Estimates from a network trained on simulations for known or invented materials (not calculations).

| crystal | space group | system | theory | remark | (+/0) thermodynamic transition level above the valence band edge [eV] |
|---|---|---|---|---|---|
| LiScIn₄S₈ | R3m, #160 | F_S | ML-r2SCAN+rVV10 with HSE06 band edges | further charges may be stable | 1.75 |
| ZnGa₂O₄ | P4₁22, #91 | Al_Zn | ML-hybrid DFT (HSE06) | further charges may be stable | 3.95 |